Estimated by a model fitted to DFT

formula	space group	case	theory	remark	result
β-Ga2O3	-	Ga vacancy paired with a N interstitial	estimated HSE06	shallow levels aren't counted	transition level above valence band (-1/-2) 2.7 eV
2H-WSe2	P63/mmc	Zr_W substitutional defect with Li substituting for W as its nearest neighbour	ML-predicted HSE06	shallow levels aren't counted	-2/-3 ionization level above the VBM 1.17 eV
diamond	-	S_C-Na_i complex	surrogate HSE06	shallow levels aren't counted	location of ε(0/-1) above the valence band edge 4.83 eV
InGaZnO4	P2/m	nearest-neighbour configuration of the Ag-on-Zn substitution and Sr substituting for In, an ordered alloy	ML-HSE06	shallow levels aren't counted	(0/-1) level measured from the valence band maximum 0.62 eV
wurtzite BeO	-	Li substituting for Be paired with an O vacancy	surrogate HSE06	shallow levels aren't counted	transition level above valence band (0/-1) 5.14 eV
diamond cubic Si	-	one Ge atom in place of a host Si atom adjacent to interstitial Be	surrogate HSE06	shallow levels aren't counted	transition level above valence band (+2/0) 0.49 eV
4H-SiC	P63mc	nearest-neighbor pair of interstitial K and substitutional F on the C sublattice	surrogate HSE06	shallow levels aren't counted	+3/+2 thermodynamic level (from VBM) 0.4 eV
zinc-blende GaAs	-	Mo_Ga-Se_As pair	surrogate HSE06	shallow levels aren't counted	ε(+2/+1) − E_V 0.34 eV